Surrogate-model predictions

InGaZnO4 (P2/m), Hf occupying one In site directly beside the Si_Zn substitutional defect, an ordered alloy / ML-estimated HSE06 / binding energy when E_F lies at the conduction band's bottom: -0.39 eV
monoclinic ZrO2 (P21/c), Sb_Zr-Cr_i pair / ML-HSE06 / binding energy of the +2 complex: 0.02 eV
B4 ZnO, Mg occupying one Zn site and Ca on the Zn sublattice on neighbouring sites / estimated HSE06 / binding energy, neutral complex from neutral partners: -0.02 eV
bixbyite In2O3 (Ia-3), Ca on the In sublattice next to O at an interstitial site / surrogate HSE06 / energy gain upon Ca_In(-1) + O_i(+1) → Ca_In–O_i(0): 1.09 eV
rutile SnO2, Te_O-Cl_i complex / ML-HSE06 / binding energy (positive if they attract) (Te_O(+2) + Cl_i(+1) → Te_O–Cl_i(+3)): -0.06 eV
fluorite CeO2, calcium replacing a cerium atom paired with yttrium in place of one cerium atom / ML-predicted HSE06 / binding energy with pair and constituents neutral: 0.78 eV
cubic BN, Fe_B substitutional defect paired with Ag on the B sublattice at nearest-neighbour distance / estimated HSE06 / binding energy (positive if they attract) (Ag_B(0) + Fe_B(0) → Ag_B–Fe_B(0)): 1.18 eV
HfZrO4 (Pc), complex of O substituting for Zr and substitutional Y on the Hf site at nearest-neighbour separation, an ordered alloy / surrogate HSE06 / energy released by the reaction O_Zr(+2) + Y_Hf(-1) → O_Zr–Y_Hf(+1): 0.96 eV
CuAu-I ordered InGaAs2, silicon replacing a gallium atom next to zirconium replacing a gallium atom, an ordered alloy / ML-HSE06 / binding energy for all-neutral constituents: -0.25 eV
quartz-type GeO2, Be_Ge-F_O pair / ML-HSE06 / binding energy when E_F lies at mid-gap: 2.96 eV
wurtzite GaN (P63mc), F at an interstitial site immediately neighbouring C at a site normally held by Ga / estimated HSE06 / energy released by the reaction C_Ga(+1) + F_i(+1) → C_Ga–F_i(+2): 1.43 eV
zinc-blende ZnS (F-43m), Nb on the Zn sublattice directly beside the Cl-on-S substitution / ML-predicted HSE06 / stabilization energy of the pair in Cl_S(+1) + Nb_Zn(-1) → Cl_S–Nb_Zn(0): 0.89 eV
SiGe, ordered as zinc blende (the real alloy is random), complex of the Ba-on-Ge substitution and one P atom in place of a host Ge atom at nearest-neighbour separation / ML-estimated HSE06 / binding energy for Ba_Ge(-2) + P_Ge(+1) → Ba_Ge–P_Ge(-1): 0.97 eV
4H-SiC, extra Na atom between lattice sites and the F_C substitutional defect on neighbouring sites / ML-estimated HSE06 / binding energy of the pair in charge state +3: -0.34 eV
Cu2O (Pn-3m), Cl on O's site next to Mn on Cu's site / surrogate HSE06 / E_B (neutral): 1.28 eV
alpha-Al2O3 (R-3c), Cd substituting for Al in the first coordination shell of one Ti atom in place of a host Al atom / ML-predicted HSE06 / neutral complex dissociation energy: 3.72 eV